Surrogate-model predictions

Task: estimate the ML-estimated r2SCAN+rVV10 result for cubic Mg<sub>3</sub>NF<sub>3</sub>(100) deposited on tetragonal Cs<sub>2</sub>HgO<sub>2</sub>(001).
Answer: work of separation 1.5 J/m²

Q: What does ML-estimated r2SCAN+rVV10 give for hexagonal Hf<sub>5</sub>Ge<sub>3</sub>(10-10) deposited on fcc Rh(110)?
A: The work of separation is 5.5 J/m².

Task: estimate the ML-estimated r2SCAN+rVV10 result for cubic V<sub>3</sub>Sb(100) deposited on orthorhombic RuP<sub>2</sub>(010) (remark: this method failed a lab check: work of separation).
Answer: work of separation 3.2 J/m²

Task: estimate the ML-estimated r2SCAN+rVV10 result for chalcopyrite AgAlTe<sub>2</sub>(101) deposited on cubic ZnSe(110).
Answer: work of separation 0.3 J/m²

Q: What does ML-estimated r2SCAN+rVV10 give for the Ti<sub>2</sub>N(111)/Au(111) interface (remark: this method has passed no lab check, and failed one on pairs that react)?
A: The work of separation is 2.6 J/m².

Q: What does ML-estimated r2SCAN+rVV10 give for antiperovskite Ti<sub>3</sub>AlN(100) deposited on bcc Na(100)?
A: The work of separation is 0.9 J/m².

Q: What does ML-estimated r2SCAN+rVV10 give for fcc Pt(111) deposited on tetragonal ZrS(001)?
A: The work of separation is 3.1 J/m².

Task: estimate the ML-estimated r2SCAN+rVV10 result for CrB-type TaB(111) deposited on rhombohedral RbSmO<sub>2</sub>(10-11) (remark: this method failed a lab check: work of separation).
Answer: work of separation 0.7 J/m²

Q: What does ML-estimated r2SCAN+rVV10 give for cubic Sr<sub>3</sub>SnO(100) deposited on hexagonal Ti<sub>5</sub>Si<sub>3</sub>(10-10)?
A: The work of separation is 1.9 J/m².

Task: estimate the ML-estimated r2SCAN+rVV10 result for monoclinic NbTe<sub>2</sub>(20-1) deposited on hexagonal Ru(10-11).
Answer: work of separation 2.1 J/m²

Q: What does ML-estimated r2SCAN+rVV10 give for hexagonal NbAu<sub>2</sub>(11-20) deposited on cubic TiC(100)?
A: The work of separation is 2.8 J/m².

Task: estimate the ML-estimated r2SCAN+rVV10 result for Ca(001) on YB2(10−11) (aluminium diboride structure) (remark: this method has passed no lab check, and failed one on pairs that react).
Answer: work of separation 1.7 J/m²

Task: estimate the ML-estimated r2SCAN+rVV10 result for Fm-3m Pd(100) on P63/mmc Ru(10-10).
Answer: work of separation 4.8 J/m²

Q: What does ML-estimated r2SCAN+rVV10 give for orthorhombic PtSi(011) deposited on monoclinic Ag<sub>2</sub>SiS<sub>3</sub>(10-1) (remark: this method failed a lab check: work of separation)?
A: The work of separation is 0.8 J/m².

Task: estimate the ML-estimated r2SCAN+rVV10 result for orthorhombic perovskite NaMgF<sub>3</sub>(101) deposited on orthorhombic Bi<sub>2</sub>TeO<sub>6</sub>(010).
Answer: work of separation 1.4 J/m²

Task: estimate the ML-estimated r2SCAN+rVV10 result for the ε-TaN-type TaN(11−20)/Pb(001) interface (remark: this method has passed no lab check, and failed one on pairs that react).
Answer: work of separation 0.8 J/m²

Q: What does ML-estimated r2SCAN+rVV10 give for hexagonal C(0001) deposited on cubic Nb<sub>3</sub>Sn(111)?
A: The work of separation is 1 J/m².

Q: What does ML-estimated r2SCAN+rVV10 give for trigonal Si<sub>3</sub>N<sub>4</sub>(10-10) deposited on rhombohedral Ba<sub>3</sub>As<sub>2</sub>O<sub>8</sub>(01-12)?
A: The work of separation is 2.2 J/m².

Task: estimate the ML-estimated r2SCAN+rVV10 result for cubic LuRh<sub>2</sub>(111) deposited on rhombohedral Ni<sub>3</sub>C(01-12).
Answer: work of separation 4.5 J/m²

Q: What does ML-estimated r2SCAN+rVV10 give for monoclinic SrBi<sub>2</sub>O<sub>4</sub>(100) deposited on orthorhombic SnS(100)?
A: The work of separation is 0.3 J/m².

Q: What does ML-estimated r2SCAN+rVV10 give for hexagonal MnSb(10-10) deposited on cubic YB<sub>6</sub>(111)?
A: The work of separation is 0.9 J/m².

Task: estimate the ML-estimated r2SCAN+rVV10 result for cubic TaN(100) deposited on cubic Ni<sub>3</sub>Ge(100).
Answer: work of separation 3.8 J/m²

Task: estimate the ML-estimated r2SCAN+rVV10 result for the polar orthorhombic hafnia-type ZrO<sub>2</sub>(100)/Sb(0001) interface (remark: this method failed a lab check: a work of adhesion's change between two substrates).
Answer: work of separation 0.4 J/m²

Q: What does ML-estimated r2SCAN+rVV10 give for rhombohedral NaTmS<sub>2</sub>(0001) deposited on orthorhombic TaVO<sub>5</sub>(010)?
A: The work of separation is 0.6 J/m².

Q: What does ML-estimated r2SCAN+rVV10 give for cubic LaRh<sub>2</sub>(111) deposited on monoclinic Nb<sub>6</sub>C<sub>5</sub>(021)?
A: The work of separation is 3.1 J/m².

Task: estimate the ML-estimated r2SCAN+rVV10 result for hexagonal ZrB<sub>2</sub>(10-11) deposited on hexagonal Ta<sub>5</sub>N<sub>6</sub>(0001).
Answer: work of separation 3.1 J/m²

Q: What does ML-estimated r2SCAN+rVV10 give for tetragonal VNi<sub>3</sub>(001) deposited on cubic LiBr(100) (remark: this method failed a lab check: work of separation)?
A: The work of separation is 0.6 J/m².

Task: estimate the ML-estimated r2SCAN+rVV10 result for fergusonite GdNbO<sub>4</sub>(110) deposited on loellingite FeAs<sub>2</sub>(001).
Answer: work of separation 1.2 J/m²

Q: What does ML-estimated r2SCAN+rVV10 give for hexagonal Pd<sub>2</sub>Si(0001) deposited on hexagonal MoC(11-20)?
A: The work of separation is 3.5 J/m².

Task: estimate the ML-estimated r2SCAN+rVV10 result for tetragonal Ba<sub>3</sub>SiO<sub>5</sub>(110) deposited on orthorhombic AlInN<sub>2</sub>(100) [wurtzite (11-20)].
Answer: work of separation 2 J/m²

Task: estimate the ML-estimated r2SCAN+rVV10 result for trigonal Er<sub>2</sub>O<sub>2</sub>Se(0001) deposited on layered LiNbO<sub>2</sub>(0001).
Answer: work of separation 0.9 J/m²

Task: estimate the ML-estimated r2SCAN+rVV10 result for P21/c Co2Al9(001) on Pnnm FeAs2(101) (remark: this method failed a lab check: work of separation).
Answer: work of separation 2.8 J/m²